Output of a DFT surrogate for possibly hypothetical materials (not calculations)

Zr3ScN (space group I4_1/a)
functional: ML-r²SCAN
modulus of rigidity: 52 GPa